# Learned estimates of DFT results for known or invented materials (not first-principles results)

[ML-r2SCAN+rVV10 with HSE06 band edges] rhombohedral CaCO3 (0001) covered by hexagonal Re (0001) (remark: this method failed a lab check): Ec − EF at the interface = 3.3 eV